Formula, Symmetry, Functional, Product of resistivity and electron mean free path along the least favourable axis [×10⁻¹⁶ Ω m²]
Mg4In4Pt3, I4/mmm, ML-r²SCAN, 18.5
Ti2S3, P21/m, ML-r²SCAN, 209
La15ZnCu2Se12, P-42m, ML-r²SCAN+rVV10, 40.5
Sc8TiAg2, C2/m, ML-r²SCAN, 69
BaAg2Si2, P21/m, ML-r²SCAN+rVV10, 27.3
Co2Pd14S7, Fmm2, ML-r²SCAN, 48.0
YCrSi3, P63/mmc, ML-r²SCAN, 57
Sc5Sn2, C2/c, ML-r²SCAN, 49.1
ordered ScMg0.5Zn0.5Rh2, R-3m, ML-r²SCAN, 12.2
SrScNi2In4, Amm2, ML-r²SCAN, 21.5
Ba2Pd4As3Si, P-4m2, ML-r²SCAN, 46.2
SrIrAl9, P63/mmc, ML-r²SCAN, 22.8